# ML estimates (not first-principles results)

cubic Nb$_{3}$Sn (100)/antifluorite Na$_{2}$O (110) Schottky contact; ML-r²SCAN+rVV10 with HSE06 band edges (remark: this method failed a lab check); hole barrier: 3.41 eV
orthorhombic Ru$_{5}$Si$_{3}$ (110)/monoclinic Te$_{2}$O$_{5}$ (001) Schottky contact; ML-r²SCAN+rVV10 with HSE06 band edges (remark: this method failed a lab check); hole barrier: 2.74 eV
L12 HfIr$_{3}$ (111)/cubic CuI (110) Schottky contact; ML-r²SCAN+rVV10 with HSE06 band edges (remark: this method failed a lab check); hole barrier: 1.10 eV
tetragonal MoSi$_{2}$ (001)/perovskite YScO$_{3}$ (100) Schottky contact; ML-r²SCAN+rVV10 with HSE06 band edges (remark: this method failed a lab check); hole barrier: 4.20 eV
fcc Au (111)/orthorhombic ScAlN$_{2}$ (100) [wurtzite (11-20)] Schottky contact; ML-r²SCAN+rVV10 with HSE06 band edges (remark: this method failed a lab check); hole barrier: 1.51 eV
cubic LiZn (100)/tetragonal BPO$_{4}$ (100) Schottky contact; ML-r²SCAN+rVV10 with HSE06 band edges (remark: this method failed a lab check); hole barrier: 7.58 eV
anti-ThCr2Si2-type La$_{2}$BiO$_{2}$ (101)/tetragonal SrAu$_{2}$O$_{4}$ (110) Schottky contact; ML-r²SCAN+rVV10 with HSE06 band edges (remark: this method failed a lab check); hole barrier: 2.00 eV
C49 ZrSi$_{2}$ (021)/tetragonal Bi$_{2}$O$_{2}$Se (103) Schottky contact; ML-r²SCAN+rVV10 with HSE06 band edges (remark: this method failed a lab check); hole barrier: 1.47 eV
fcc Pd (110)/HfO$_{2}$ (010) (Pbca) Schottky contact; ML-r²SCAN+rVV10 with HSE06 band edges (remark: this method failed a lab check); hole barrier: 3.53 eV
tetragonal CuAu (101)/tetragonal PtS (101) Schottky contact; ML-r²SCAN+rVV10 with HSE06 band edges (remark: this method failed a lab check); hole barrier: 0.83 eV
orthorhombic LaRh (001)/orthorhombic PtGeSe (010) Schottky contact; ML-r²SCAN+rVV10 with HSE06 band edges (remark: this method failed a lab check); hole barrier: 0.60 eV
P-6m2 TaN(10-10) on R3c Ag3AsSe3(11-20); ML-r²SCAN+rVV10 with HSE06 band edges (remark: this method failed a lab check); hole barrier: 0.01 eV
P21/c MoO2(100) on F-43m ZnS(111)B, fit 4; ML-r²SCAN+rVV10 with HSE06 band edges (remark: this method failed a lab check); hole barrier: 1.64 eV
rutile IrO$_{2}$ (101)/orthorhombic Ca$_{2}$Ge (001) Schottky contact; ML-r²SCAN+rVV10 with HSE06 band edges (remark: this method failed a lab check); hole barrier: -0.06 eV
cubic FeRh (100)/monoclinic GdNbO$_{4}$ (010) Schottky contact; ML-r²SCAN+rVV10 with HSE06 band edges (remark: this method failed a lab check; 4f levels left out); hole barrier: 4.34 eV
trigonal Sc$_{2}$C (01$\bar{1}$1)/orthorhombic SrBi$_{2}$Ta$_{2}$O$_{9}$ (100) Schottky contact; ML-r²SCAN+rVV10 with HSE06 band edges (remark: this method failed a lab check); hole barrier: 3.19 eV